Estimates for ideal, clean interfaces

| compound | method | remark | interfacial work of separation [J/m²] |
|---|---|---|---|
| fcc Cu (100) on trigonal CaMg2Bi2 (0001) | ML-r2SCAN+rVV10 | this method failed a lab check: work of separation | 1.53 |
| tetragonal Ta3B2 (110) on cubic PtSn2 (110) | ML-r2SCAN+rVV10 | - | 3.4 |
| P6/mmm ThIr5(0001) on P21/m Pt6Si5(001) | ML-r2SCAN+rVV10 | - | 4.89 |
| cubic V3Sb (110) on cubic ScSb (100) | ML-r2SCAN+rVV10 | - | 2.62 |
| Pm-3m RbGeI3(100) on P63/mmc YCuO2(11-20) | ML-r2SCAN+rVV10 | - | 0.68 |
| antiperovskite Ti3InN (111) on monoclinic Ga4GeO8 (20-1) | ML-r2SCAN+rVV10 | this method failed a lab check: work of separation | 1.78 |
| cubic YZn (100) on tetragonal PbTiO3 (100) | ML-r2SCAN+rVV10 | this method failed a lab check: work of separation | 2.69 |
| C40 TaGe2 (0001) on rock-salt ThP (100) | ML-r2SCAN+rVV10 | - | 2.16 |
| cubic TaC (100) on rhombohedral Ti5Al2C3 (0001) | ML-r2SCAN+rVV10 | - | 3.86 |
| ZrC (001) covered by Ta (110) | ML-r2SCAN+rVV10 | this method has passed no lab check, and failed one on pairs that react | 3.53 |
| trigonal BeF2 (10-10) on rhombohedral AlF3 (01-12) | ML-r2SCAN+rVV10 | - | 2.1 |
| Im-3m Na(100) on Fd-3m Ge(110) | ML-r2SCAN+rVV10 | this method failed a lab check: work of separation | 1.48 |
| P63/mmc Hf(0001) on Im-3m Nb(100) | ML-r2SCAN+rVV10 | - | 3.92 |
| B2 ErMg (111) on rutile IrO2 (110) | ML-r2SCAN+rVV10 | - | 5.3 |
| orthorhombic Ir3Si4 (100) on tetragonal HfO2 (001) | ML-r2SCAN+rVV10 | this method failed a lab check: work of separation | 1.62 |
| orthorhombic Cu3Sn (001) on cubic Ir (111) | ML-r2SCAN+rVV10 | - | 3.31 |